Estimates for ideal, clean interfaces

Calculations on tetragonal yttrium disilicide (001) grown on orthorhombic Cu3Sn(100) with ML-estimated r²SCAN+rVV10 yield a W_sep of 2 J m⁻².

Calculations on tetragonal strontium disulfide (112) grown on tetragonal Cu2HgSiTe4(110) with ML-estimated r²SCAN+rVV10 yield a W_sep of 0.8 J m⁻².

With ML-estimated r²SCAN+rVV10, we obtain for trigonal platinum diselenide (0001) grown on tetragonal magnesium fluoride (110) (remark: this method failed a lab check: work of separation) a W_sep of 0.3 J m⁻².

With ML-estimated r²SCAN+rVV10, we obtain for fcc aluminum(110) grown on cubic LaMg(110) a W_sep of 2.3 J m⁻².

Calculations on trigonal calcium iodide (0001) grown on cubic silver bromide (100) with ML-estimated r²SCAN+rVV10 yield a W_sep of 0.3 J m⁻².

Calculations on cubic barium oxide (100) grown on tetragonal BST50(110) [perovskite (100)] with ML-estimated r²SCAN+rVV10 yield a W_sep of 3 J m⁻².

With ML-estimated r²SCAN+rVV10, we obtain for B2 TiTc(110) grown on cubic aluminum phosphide (110) (remark: this method failed a lab check: work of separation) a W_sep of 3 J m⁻².

Calculations on tetragonal pentavanadium trisilicide (110) grown on cubic titanium nitride (100) with ML-estimated r²SCAN+rVV10 yield a W_sep of 2.7 J m⁻².

With ML-estimated r²SCAN+rVV10, we obtain for the calcium(001)/N-terminated tungsten carbide-type tantalum nitride (10−12) interface (remark: this method has passed no lab check, and failed one on pairs that react) a W_sep of 2.8 J m⁻².

With ML-estimated r²SCAN+rVV10, we obtain for fcc gold(100) grown on orthorhombic Bi2TeO5(100) (remark: this method failed a lab check: work of separation) a W_sep of 0.6 J m⁻².

With ML-estimated r²SCAN+rVV10, we obtain for orthorhombic Ag3Sn(001) grown on tetragonal lutetium orthovanadate (100) (remark: this method failed a lab check: work of separation) a W_sep of 0.6 J m⁻².

Calculations on orthorhombic ruthenium diboride (100) grown on hexagonal magnesium diboride (10-10) with ML-estimated r²SCAN+rVV10 yield a W_sep of 3.7 J m⁻².

With ML-estimated r²SCAN+rVV10, we obtain for fcc aluminum(111) grown on anti-ThCr2Si2-type La2BiO2(101) a W_sep of 1.3 J m⁻².

Calculations on R3m RbIO3(11-20) on Fd-3m MgSc2S4(110) with ML-estimated r²SCAN+rVV10 yield a W_sep of 0.7 J m⁻².

With ML-estimated r²SCAN+rVV10, we obtain for tetragonal Pd4Se(100) grown on CsCl-type PrCd(100) a W_sep of 4.2 J m⁻².

With ML-estimated r²SCAN+rVV10, we obtain for hexagonal KSnAs(10-10) grown on cubic cadmium sulfide (100) a W_sep of 0.7 J m⁻².

With ML-estimated r²SCAN+rVV10, we obtain for Fd-3m YIr2(100) on Fd-3m Ca2Ta2O7(100) (remark: this method failed a lab check: work of separation) a W_sep of 2.5 J m⁻².

With ML-estimated r²SCAN+rVV10, we obtain for tetragonal magnesium fluoride (110) grown on half-Heusler TmNiSb(100) a W_sep of 0.9 J m⁻².

With ML-estimated r²SCAN+rVV10, we obtain for hexagonal zirconium diboride (10-11) grown on trigonal calcium iodide (0001) (remark: this method failed a lab check: work of separation) a W_sep of 0.4 J m⁻².

Calculations on cubic Co2MnSi(111) grown on cubic copper(I) iodide (110) with ML-estimated r²SCAN+rVV10 (remark: this method failed a lab check: work of separation) yield a W_sep of 1.6 J m⁻².

With ML-estimated r²SCAN+rVV10, we obtain for hexagonal titanium diboride (10-11) grown on hexagonal tantalum disulfide (0001) a W_sep of 1.6 J m⁻².

With ML-estimated r²SCAN+rVV10, we obtain for anti-ThCr2Si2-type Gd2BiO2(001) grown on monoclinic Nb6C5(021) a W_sep of 2.8 J m⁻².

With ML-estimated r²SCAN+rVV10, we obtain for tetragonal Mn2Au(103) grown on rhombohedral NaTlO2(10-14) (remark: this method failed a lab check: work of separation) a W_sep of 2.6 J m⁻².

With ML-estimated r²SCAN+rVV10, we obtain for α-MoB(001) grown on orthorhombic K2PtS2(001) (remark: this method failed a lab check: work of separation) a W_sep of 0.5 J m⁻².